These calculated values have been blurred a little, so none is exact

Calculations on a single C atom replacing Ga directly beside Mg occupying one Ga site in wurtzite GaN (P63mc) with approximate HSE06 yield a thermodynamic +1/0 level above the valence band of 0.48 eV.
With approximate HSE06, we obtain for the 1NN complex of the Cu-on-Ga substitution with the As monovacancy in zinc-blende GaAs (F-43m) (remark: the host may rearrange around Cu_Ga–v_As(-3)) an energy of the -1/-3 transition above the valence band top of 0.91 eV.
Calculations on F on O's site next to Ga on Zr's site in monoclinic ZrO2 (P21/c) with approximate HSE06 yield a +1/0 charge-state transition energy above the VBM of 0.9 eV.
Calculations on the Ca_Al-N_O complex in alpha-Al2O3 with approximate HSE06 (remark: Ca_Al–N_O(+4) can rearrange into a lower defect; Ca_Al–N_O(+4) may not be converged; the host may rearrange around Ca_Al–N_O(+2); the host may rearrange around Ca_Al–N_O(+4)) yield an energy of the +4/+2 transition above the valence band top of 0.69 eV.